Estimates, from a fitted model

Table. ML-estimated energy gap [eV].
NdCoTeO: 0.9
NaYbSe1.8S0.2: 1.9
DyBeAgP2: 0.9
EuLa4O7: 2.9
Pb0.89Sn0.11Se: 0.10
In1.16Ga0.84CdSe4: 2.1
PbW0.5Ru0.5O4: 1.4
POBr: 4.0
NaYb0.95Cr0.05S2: 2.4
Lu2.4In3.6Ge4O17: 4.3
K7TaP4: 1.5
IrP1.98Ge0.02: 1.0
Cu3Zn2Ga3S8: 2.5
SiBi0.02Sb0.98Te3 [R-3]: 0.54
Cs2Hf0.04Zr0.96Cl6: 4.8
Fe3(BiO3)S3: 0.9
Na1.92K0.08O: 3.4
Na2Tb2Sc2Se5O14: 4.7
SeO: 3.1
Cs2Ti0.1Si0.9S3: 2.9
SbSeI0.9Br0.1 [Pnma, No. 62]: 1.6
LiZn2Bi0.04Ga0.96O4: 3.8
ClErO4: 6.7
La3W0.6Cr0.4Cl3O6: 3.0